Estimates for ideal, clean interfaces

| crystal | functional | remark | result |
|---|---|---|---|
| Ti (0001)/ruthenium diboride-type RuB2 (110) | ML-estimated r²SCAN+rVV10 | this method has passed no lab check, and failed one on pairs that react | interface separation energy 5.25 J m-2 |
| cubic TiW (110) [bcc (110)]/rhombohedral Ti8C5 (01-12) interface | ML-estimated r²SCAN+rVV10 | - | work of separation per unit area 3.88 J m-2 |
| hexagonal GaS (0001)/tetragonal Y2Ge2O7 (100) interface | ML-estimated r²SCAN+rVV10 | - | work of separation per unit area 0.3 J m-2 |
| P-3m1 TiSe2(0001) on Pm-3m Sc3InN(111) | ML-estimated r²SCAN+rVV10 | - | work of separation per unit area 2.07 J m-2 |
| P63/mmc Ru(0001) on Pnma BaBr2(100) | ML-estimated r²SCAN+rVV10 | this method failed a lab check: work of separation | work of separation per unit area 0.85 J m-2 |
| cubic Ge (110)/cubic TiPtGe (110) interface | ML-estimated r²SCAN+rVV10 | - | work of separation per unit area 3.02 J m-2 |
| trigonal CaZn2P2 (0001)/trigonal Pd3P2S8 (0001) interface | ML-estimated r²SCAN+rVV10 | - | work of separation per unit area 0.18 J m-2 |
| cubic LaMg (111)/cubic SrZrO3 (100) interface | ML-estimated r²SCAN+rVV10 | this method failed a lab check: work of separation | work of separation per unit area 1.54 J m-2 |
| cubic Ir3Ge7 (110)/spinel MgSc2S4 (110) interface | ML-estimated r²SCAN+rVV10 | this method failed a lab check: work of separation | work of separation per unit area 1.03 J m-2 |
| Fm-3m Pd(100) on Pnnm NiSb2(101) | ML-estimated r²SCAN+rVV10 | - | work of separation per unit area 3.09 J m-2 |
| Fm-3m Co2FeAl(100) on Pm-3m HfIr3(100) | ML-estimated r²SCAN+rVV10 | - | work of separation per unit area 6.38 J m-2 |
| P6/mmm ZrB2(11-20) on Fm-3m Ag(111) | ML-estimated r²SCAN+rVV10 | - | work of separation per unit area 2.37 J m-2 |
| tetragonal InGaSb2 (001) [zincblende (100)]/cubic NaF (100) interface | ML-estimated r²SCAN+rVV10 | - | work of separation per unit area 0.36 J m-2 |
| TaN (10-11) (P-62m)/orthorhombic BaCO3 (101) interface | ML-estimated r²SCAN+rVV10 | this method failed a lab check: work of separation | work of separation per unit area 1.29 J m-2 |
| Pm-3m HfRu(110) on P-3m1 Co2AlSi2(11-20) | ML-estimated r²SCAN+rVV10 | - | work of separation per unit area 4.3 J m-2 |
| orthorhombic AuSn4 (110)/hexagonal Zr (10-10) interface | ML-estimated r²SCAN+rVV10 | - | work of separation per unit area 2.8 J m-2 |